Machine-learning estimates, not calculations

According to surrogate HSE06, the P_Zr-Zn_Zr pair in monoclinic ZrO2 (P21/c) (remark: shallow levels aren't counted) has a -1/-3 thermodynamic level below the CBM of 0.74 eV.